Surrogate-model predictions

Within surrogate r²SCAN+rVV10, Cmcm ScGe(111) on P-3m1 Mg3Sb2(01-11) (remark: this method failed a lab check: work of separation) is found to have a W_sep of 0.79 J/m^2. I-4 Cu2ZnSnS4 (100) on Pna2_1 CdP2 (110) was studied in surrogate r²SCAN+rVV10, where its W_sep equals 0.75 J/m^2. Ccce AuSn4 (001) on Im-3m W (100) was studied in surrogate r²SCAN+rVV10, where its W_sep equals 3.25 J/m^2. Pm-3m LiTl (110) on I4/mcm W5Si3 (110) was studied in surrogate r²SCAN+rVV10, where its W_sep equals 2.18 J/m^2. Within surrogate r²SCAN+rVV10, Pm-3m Fe4N (110) on P-3m1 Co2AlSi2 (11-20) is found to have a W_sep of 3.45 J/m^2. Within surrogate r²SCAN+rVV10, P63/mmc Mg(0001) on P63mc PbI2(0001) [4H polytype] (remark: this method failed a lab check: work of separation) is found to have a W_sep of 0.15 J/m^2. Fd-3m YPt2(110) on P63/mcm Ti5Si3(10-11) was studied in surrogate r²SCAN+rVV10, where its W_sep equals 4.04 J/m^2. Within surrogate r²SCAN+rVV10, Cmcm YGe3(001) on P-6m2 NbN(10-11) is found to have a W_sep of 2.85 J/m^2. Im-3m V(110) on Fm-3m ThO2(110) was studied in surrogate r²SCAN+rVV10 (remark: this method failed a lab check: work of separation), where its W_sep equals 1.72 J/m^2. P6_3/mcm Y5Ge3 (10-10) on Pm-3m Ti3AlN (100) was studied in surrogate r²SCAN+rVV10, where its W_sep equals 2.44 J/m^2. Within surrogate r²SCAN+rVV10, Fm-3m HoS(100) on Fm-3m Co2MnSi(110) is found to have a W_sep of 1.94 J/m^2. Within surrogate r²SCAN+rVV10, I4_1/amd Mo2N (001) on Pm-3m SrZrO3 (100) (remark: this method failed a lab check: work of separation) is found to have a W_sep of 2.59 J/m^2. Within surrogate r²SCAN+rVV10, P4/mbm YB4 (001) on P4/mbm KAlF4 (001) (remark: this method failed a lab check: work of separation) is found to have a W_sep of 1.27 J/m^2. R-3m PdCoO2 (0001) on P6_3/mmc MoS2 (0001) was studied in surrogate r²SCAN+rVV10 (remark: this method failed a lab check: work of separation), where its W_sep equals 2.44 J/m^2. Within surrogate r²SCAN+rVV10, Pnma Ca2Si(100) on P63mc CdSe(0001)A is found to have a W_sep of 1.16 J/m^2. Within surrogate r²SCAN+rVV10, Fm-3m Co2FeSi (110) on Cmm2 V2MoO8 (010) (remark: this method failed a lab check: work of separation) is found to have a W_sep of 2.55 J/m^2. Within surrogate r²SCAN+rVV10, R-3m RbNdS2 (10-14) on I-42m Cu2CdGeTe4 (001) is found to have a W_sep of 0.57 J/m^2. Within surrogate r²SCAN+rVV10, P4/nmm NaMgAs (001) on F-43m CdSe (100) is found to have a W_sep of 0.71 J/m^2. P63/mmc Ti2GaN(0001) on Fd-3m LaNi2(110) was studied in surrogate r²SCAN+rVV10, where its W_sep equals 3.93 J/m^2. Within surrogate r²SCAN+rVV10, Ni (001) deposited on MgSiN2 (100) (remark: this method failed its lab check) is found to have a W_sep of 2.62 J/m^2. Within surrogate r²SCAN+rVV10, Imma BaAg2 (011) on Im-3m W (110) is found to have a W_sep of 2.09 J/m^2. Pnma BaCO3 (001) on R-3m RbHoSe2 (10-11) was studied in surrogate r²SCAN+rVV10, where its W_sep equals 0.54 J/m^2. P-6m2 WC (10-10) on Imma Zn2SnO4 (010) [spinel (110)] was studied in surrogate r²SCAN+rVV10 (remark: this method failed a lab check: work of separation), where its W_sep equals 2.29 J/m^2. Within surrogate r²SCAN+rVV10, Ni (111) deposited on B-terminated VB2 (0001) (remark: this method has passed no lab check, and failed one on pairs that react) is found to have a W_sep of 4.89 J/m^2. Within surrogate r²SCAN+rVV10, Cmcm LaRh(010) on P-3m1 Nd2O3(0001) (remark: this method failed a lab check: work of separation) is found to have a W_sep of 0.88 J/m^2. Within surrogate r²SCAN+rVV10, F-43m CdTe(111)B on F-43m InSb(111)A is found to have a W_sep of 1.09 J/m^2. R-3m PtTe (0001) on Pm-3m NbO (110) was studied in surrogate r²SCAN+rVV10, where its W_sep equals 1.02 J/m^2. Im-3m Ta(110) on P6/mmm ScB2(0001) was studied in surrogate r²SCAN+rVV10, where its W_sep equals 7.8 J/m^2. Within surrogate r²SCAN+rVV10, I4/m Ti5Se4 (100) on R-3m BaGeF6 (01-12) (remark: this method failed a lab check: work of separation) is found to have a W_sep of 0.58 J/m^2. Within surrogate r²SCAN+rVV10, Fm-3m PbS (100) on Cmce Ba2PdF6 (100) is found to have a W_sep of 0.75 J/m^2. Within surrogate r²SCAN+rVV10, I-4 Zr3Te (100) on P6_3/mmc K3As (10-11) (remark: this method failed a lab check: work of separation) is found to have a W_sep of 1.18 J/m^2. Pm-3m LaZn (100) on Pnma CsPbBr3 (010) was studied in surrogate r²SCAN+rVV10 (remark: this method failed a lab check: work of separation), where its W_sep equals 1.47 J/m^2.